Estimates for ideal, clean interfaces

crystal & functional & remark & work of separation [J/m2] \\
\hline
aluminum(111) bonded to yttrium orthoaluminate (100) (orthorhombic perovskite structure) & surrogate r²SCAN+rVV10 & this method failed a lab check: a work of adhesion's change between two substrates & 1.15 \\
Cmcm Pd3S(001) on I-42m NiSi3P4(102) & surrogate r²SCAN+rVV10 & this method failed a lab check: work of separation & 2.29 \\